Predictions of a model fitted to DFT for real and hypothetical materials.

Within ML-r²SCANh, of the electrons alone, at long wavelengths, Ba<sub>2</sub>PtO<sub>4</sub> (#55) is found to have a birefringence of 0.389. Within ML-HSE06, RaSe (#186) is found to have a birefringence of 0.036. Ba<sub>2</sub>CaGeO<sub>6</sub> (#14) was studied in ML-HSE06, where its birefringence equals 0.036. Within ML-r²SCAN and r²SCAN+rVV10, MgAg₂SiTe₄ (I4̄2m) is found to have a birefringence of 0.093. Within ML-r²SCAN, of the electrons alone, at long wavelengths, SrMgZnS3 (Pmn21) is found to have a birefringence of 0.048. Within ML-r2SCAN, La4Hf3O12 (P-1) is found to have a birefringence of 0.052. Li<sub>4</sub>GeO<sub>4</sub> (#2) was studied in ML-r2SCAN, where its birefringence equals 0.021. CsSc<sub>3</sub>O<sub>5</sub> (#187) was studied in ML-r2SCAN, where its birefringence equals 0.066. BiMnAlO<sub>6</sub> (#163) was studied in ML-HSE06, where its birefringence equals 0.161. Within ML-HSE06, on the structure from r²SCAN+U, of the electrons alone, at long wavelengths, La<sub>2</sub>MnVO<sub>6</sub> (#14) is found to have a birefringence of 0.085. Within ML-HSE06, Ho<sub>3</sub>Mn<sub>2</sub>InGa<sub>2</sub>NiO<sub>18</sub> (#2) is found to have a birefringence of 0.363. Sr<sub>4</sub>Li<sub>3</sub>Ni<sub>4</sub>H<sub>3</sub>S<sub>3</sub>O<sub>20</sub> (#146) was studied in ML-r²SCAN+U and HSE06, where its birefringence equals 0.014. Y<sub>2</sub>HfO<sub>5</sub> (#62) was studied in ML-r²SCAN and HSE06, where its birefringence equals 0.026. Au<sub>2</sub>O(SO<sub>3</sub>)<sub>2</sub> (#32) was studied in ML-HSE06, where its birefringence equals 0.448. InAl<sub>2</sub>P<sub>3</sub> (#9) was studied in ML-r²SCAN and r²SCAN+rVV10, where its birefringence equals 0.021. CaZrF<sub>6</sub> (#67) was studied in ML-HSE06, where its birefringence equals 0.021.